Estimates, from a fitted model

# ML-estimated volume modulus [GPa]; ML-estimated heat of formation [eV/atom]; ML-estimated total thermal conductivity [W m⁻¹ K⁻¹]
IrP₀.₁₅Pt₀.₈₅ 312, -0.02, 34.7
Y₃Rh₀.₃Ir₀.₇ 63, -0.57, 0.97
V₀.₉₄₀₉Na₀.₀₂₉₁Sb₂ 83, -0.18, 3.38
ZrO₃ 141, -2.89, 6.9
Ba0.92Ni4Sb10.06Sn1.94 77, -0.31, 11.3
Nb₀.₉₄W₀.₀₆ 180, -0.02, 39.2
K4Nb3Se14 18.1, -0.87, 0.99
La6WO12 127, -3.52, 2.16
SiAuSb 69, -0.07, 4.31
Y₂CBrN₃ 81, -1.51, 4.77
Fe₀.₉₂Sc₁.₉₄Lu₀.₀₆S₄ 81, -1.72, 3.05
Fe₀.₉Mn₀.₁Ni₃ 182, -0.11, 93
Os₃Sb₇ 129, -0.13, 7.9
KBaF3 40.1, -3.67, 2.42
Ni₃H₈N₂₂ 32.1, 0.27, 5.5
LaSn₀.₂₃Ni₄.₇₇ 135, -0.28, 23.2
BFeTi 222, -0.66, 28.9
LiFeCu₂P₂H₂O₁₀ 74, -1.85, 2.82
NaSrMg2F7 71, -3.81, 2.21
Rh₂SO₆ 119, -1.15, 7.8
LiScS₂O₆ 39.3, -2.21, 2.80
RbSrPd₂F₇ 55, -2.56, 1.42
Fe₃SiAs₆O₁₄ 53, -1.61, 2.21
CrSeBr 19.3, -0.86, 3.70
LiAgO 61, -1.09, 2.94
LiAs₃ 30.0, -0.27, 3.84
Sm₂TlAsF₁₂ 45.6, -3.27, 0.82
BiTe2BrO4 47.8, -1.07, 1.24
Cd₂.₃Fe₀.₇S₀.₉₈O₀.₀₅ 68, -0.33, 1.01
Ca2MgAs2 46.6, -1.19, 2.17
Li6CaFe2As4 42.8, -0.71, 2.49
Si₀.₈P₀.₂ 79, -0.11, 23.1